Estimates from a network trained on simulations for possibly hypothetical materials:

| Formula | Space group | Functional | Average volume per atom [A^3/atom] |
|---|---|---|---|
| ZnSiB2N4 | Pc | ML-DFT-r2SCAN | 8.32 |